Approximate values from a learned model for materials that may not exist

When Y5PdTe4 (space group I4/m) is calculated with ML-r2SCAN, the vibrational free energy (200 K) is -13 meV/atom.
We ran ML-r2SCAN on tetragonal palladium rhodium oxide (Pd₂RhO₆) (space group P4₂/mnm) and found that its vibrational free energy (200 K) is 67 meV/atom.